compound & method & free energy of segregation to grain boundaries [eV] \\
\hline
titanium containing dissolved magnesium at 550 kelvin & ML-r²SCAN & -0.17 \\
Be in Ta at 600 K & ML-r²SCAN & -1.79 \\
iridium containing dissolved beryllium at 750 kelvin & ML-r²SCAN & -0.66 \\
Ca-doped hcp-Co at 550 K & ML-r²SCAN & -1.38 \\
La in Al at 550 K & ML-r²SCAN & -1.81 \\
tantalum containing dissolved titanium at 500 kelvin & ML-r²SCAN & -0.41 \\
silver containing dissolved indium at 600 kelvin & ML-r²SCAN & -0.12 \\
titanium containing dissolved sulfur at 450 kelvin & ML-r²SCAN & -0.51 \\
Ba-doped hcp-Co at 850 K & ML-r²SCAN & -2.03 \\
copper containing dissolved yttrium at 650 kelvin & ML-r²SCAN & -1.43 \\
nickel containing dissolved carbon at 600 kelvin & ML-r²SCAN & -0.81 \\
B in Rh at 500 K & ML-r²SCAN & -1.21 \\